formula	symmetry	system	theory	remark	result
amorphous Mg77N23 at 2.362 g/cm³	-	-	ML-r²SCAN	a learned potential made the glass	static dielectric constant 13.6
Y3HfZr2N6	C2/m, no. 12	neutral V_{N} defect, N-rich	ML-r²SCAN	-	formation energy 4.21 eV